These calculated values have been blurred a little, so none is exact.

Entry for a bilayer with HfNBr on top of MoSi₂N₄ (remark: this method failed a lab check: barrier for holes): approximate r²SCAN+rVV10 with HSE06 band edges E_v(MoSi₂N₄) - E_v(HfNBr) = about 1.19 eV.
Note on Hf on Al's site next to a vacancy of O in α-Al2O3 (R-3c): donor ionization energy (+/0) with approximate DFT-HSE06 is 2.3 eV.
Entry for Ru-vacancy-assisted migration of Ru-site Nb in Ru (P6₃/mmc, hexagonal, hcp): approximate DFT-r2SCAN activation energy of diffusion = about 5.68 eV.
With approximate r²SCAN (VASP, relaxed), the impurity segregation energy from the bulk for Sb replacing Si in atomic layer 5 of the interface between amorphous Ti₀.₅₀(Si,Ge)0.50 and Si₀.₅Ge₀.₅ (site 1, coordinated to 1 Ge and 3 Si, wide sample 2) is -0.6 eV.
The approximate DFT-r2SCAN result for the impurity energy at the interface relative to the Ge interior of Sb in place of Ge or Si at the interface of Ge on Si0.25Ge0.75(001) (1.59×10¹⁴ per cm²) (remark: the alloy is an ordered stand-in) is about -0.08 eV.
Result for the (V_Zn + V_Zn) complex in cubic ZnS (remark: v_Zn–v_Zn(0) can rearrange into a lower defect; v_Zn–v_Zn can rearrange into a lower defect), approximate DFT-HSE06 level, E_b (positive if bound) for neutral defects: 1.0 eV.
The entry for C-vacancy-assisted migration of C-site N in TiC (Fm3̄m, cubic, rock-salt) records the approximate DFT-r2SCAN E_mig for 3D diffusion as 4.05 eV.
The lowest energy found at a separation of 4.4 Å relative to the nearest-neighbor pair (charge state -1) for the (Mg_Ga + S_O) complex in monoclinic Ga₂O₃, according to approximate DFT-r2SCAN, is 0.09 eV.
If you need the E_v(Al₀.₆₈₇₅Ga₀.₃₁₂₅P) - E_v(AlP) for the junction between AlGaP (68.75% Al) and AlP (substrate: GaP(110)), approximate HSE06 + spin-orbit coupling gives about 0.02 eV.
Approximate DFT-r2SCAN puts the unrelaxed W_sep for a-Al₂O₃ with a crystalline Sc overlayer, with 4.5 O/nm² at the interface (remark: a learned potential made the glass) at about 4.27 J/m^2.
